Estimates for ideal, clean interfaces

ML-r²SCAN+rVV10 gives Fm-3m Cu(110) on Fm-3m RbCl(100) (remark: this method failed a lab check: work of separation) a work of separation of 0.4 J m⁻².
ML-r²SCAN+rVV10 gives tetragonal Nb₄O₅ (201)/rhombohedral TlErS₂ (0001) (remark: this method failed a lab check: work of separation) a work of separation of 0.5 J m⁻².
ML-r²SCAN+rVV10 predicts that Pm-3m NbIr3(100) on Fd-3m HfW2(111) has a work of separation of 6.5 J m⁻².
ML-r²SCAN+rVV10 gives rock-salt HgPo (110)/rhombohedral ZnSnF₆ (011̄2) (remark: this method failed a lab check: work of separation) a work of separation of 0.4 J m⁻².